Estimated by a model fitted to DFT

| compound | method | work per unit area to separate the interface into two free surfaces [J m⁻²] |
|---|---|---|
| Fm-3m ZrB12(100) with a Pm-3m Sr3SnO(100) overlayer | surrogate r2SCAN+rVV10 | 2.4 |
| Pm-3m VTc(111) with an I4/m Nb5Te4(110) overlayer | surrogate r2SCAN+rVV10 | 2.3 |